Predictions of a model fitted to DFT for real and hypothetical materials

Mg5Zn2Al2 in P-1 / ML-r²SCAN / percentage of solar radiation absorbed by an opaque slab: 16.5 %
Zn$_{4}$As$_{3}$P in P4/mmm / ML-r²SCAN / percentage of solar radiation absorbed by an opaque slab: 51.1 %
Sc$_{3}$AgGe$_{3}$ in C2/m / ML-r²SCAN / percentage of solar radiation absorbed by an opaque slab: 49.1 %
ThOs2P2 in C2/c / ML-r²SCAN / percentage of solar radiation absorbed by an opaque slab: 52.3 %